crystal, space group, system, theory, remark, result
Si22.7Y17.1O38.5N21.7 glass, -, -, ML-r²SCAN, a learned potential made the glass, E_form -2.6 eV/atom
Sr3FeCr8O16, P1, -, ML-r²SCAN+U, -, hole effective mass 30 m₀
Sc3Ni2Sn, P-3m1, "V_Sc⁰ center, Sc-rich conditions", ML-r²SCAN, -, E_form 1.4 eV
ordered Mg0.5Cd0.5RhF6, R-3, -, ML-r²SCAN, without LO-TO splitting, maximum zone-center phonon frequency (no LO-TO splitting) 634 cm-1
rhombohedral cadmium chloride (0001) deposited on titanium dioxide (100) [P42/mnm], -, -, ML-r²SCAN+rVV10 with HSE06 band edges, -, valence band offset of CdCl2 with respect to TiO2 -0.3 eV
La6NaSe4S, C2/m, "V_Na⁰ center, Na-rich conditions", ML-r²SCAN+rVV10, -, E_form 0.7 eV
crystalline Rh3Tl/a-ZrO2 interface, -, -, ML-r²SCAN, a learned potential made the glass; this method failed a lab check, WF_eff 4.6 eV
Mg6V3Ga9Fe3Pd4Rh5, F-43m, -, ML-r²SCAN, -, shear modulus of elasticity 58 GPa
LiSc2Ag3Te5, Cmcm, -, ML-r²SCAN, -, ΔEf -0.8 eV/atom
In0.1875Ga0.8125As0.25Sb0.75/InxGa1−xAs (x = 0.5) heterojunction on AlAs(001), -, -, ML-HSE06+SOC, this method failed a lab check, conduction band offset of In0.5Ga0.5As with respect to In0.1875Ga0.8125As0.25Sb0.75 -0.4 eV
Pm-3m MgAg(110) on C2/c ZrMo2O8(001), -, -, ML-r²SCAN+rVV10 with HSE06 band edges, this method failed a lab check, Schottky barrier height for electrons 0.4 eV
W-Sn-Zn-O glass (cation ratio W:Sn:Zn = 52:35:13), -, -, ML-r²SCAN with HSE06's shift, a learned potential made the glass; this method failed a lab check, predicted E_Tauc 3.9 eV
Si-P-Ti-O glass (cation ratio Si:P:Ti = 63:29:8), -, -, ML-r²SCAN+rVV10, a learned potential made the glass, E_form -2.8 eV/atom
VPt2 on CdS(0001), -, -, ML-r²SCAN, -, areal energy density of the interface 1.2 J m⁻²
LiZrO(SbO4), C2/c, (001)-oriented surface, ML-r²SCAN, -, surface energy σ 1.0 J m⁻²
Zn12As7S2(40-1), C2/m, -, ML-PBEsol, -, WF 5.1 eV
LaCuS2, P21/c, -, ML-r²SCAN, -, predicted energy gap 1.5 eV
BaLa2TlIn3Se9(110), I4/mcm, -, ML-r²SCAN+rVV10, -, IP 5.0 eV
Na3B5O8(OH)2, P41212, -, ML-r²SCAN, -, "isotropic average of the lattice thermal conductivity tensor at 300 K without isotopic disorder (phonon Boltzmann equation, r2SCAN meta-GGA) 1.6 W/m-K"
Sc2NiSe, Cmcm, -, ML-HSE06, -, predicted energy gap 0.0 eV
KNaTe2O5, P-1, -, ML-r²SCAN, -, r2SCAN high-frequency relative permittivity 3.3
CuSn2O5, Cc, -, ML-r²SCAN+U+rVV10, -, predicted energy gap 1.5 eV
Nb3Ni on amorphous SiO2, -, -, ML-r²SCAN, a learned potential made the glass; this method failed a lab check, WF_eff 4.0 eV
Ca10Mg2Al12Si9Pt, Cmmm, -, ML-r²SCAN, -, predicted energy gap 0.0 eV
face-centered cubic Al, -, gallium dissolved at low concentration, ML-r²SCAN, -, solution energy relative to the elemental solute 0.3 eV
(Si0.73Ge0.14Zr0.13)O2 glass, -, -, ML-r²SCAN+rVV10, a learned potential made the glass, mass per unit volume 2.7 g cm⁻³
Rh(001) on YTaO4(010) (M′-fergusonite structure), -, -, ML-r²SCAN+rVV10 with HSE06 band edges, -, Schottky barrier height for electrons 1.6 eV
"I4/m Hf5Te4(110) on Fm-3m Cu(110), fit 2", -, -, ML-r²SCAN+rVV10, this method failed a lab check, work per unit area to separate the interface into two free surfaces 1.7 J m⁻²
Rh2Si on SiGe(001), -, -, ML-r²SCAN, -, areal energy density of the interface 0.5 J m⁻²
film of a-Si0.7Al0.3O1.85 on 1L-WSe2, -, -, ML-r²SCAN with hybrid band edges, a learned potential made the glass; this method failed a lab check, CBO (Si0.7Al0.3O1.85 relative to WSe2) 2.0 eV
Cu4S3(0001), R-3m, -, ML-PBEsol, -, WF 5.4 eV
"Se-S-Si-Ge glass (12 at.% S, 11 at.% Si and 10 at.% Ge, balance Se)", -, -, ML-r²SCAN+rVV10, a learned potential made the glass, E_form -0.2 eV/atom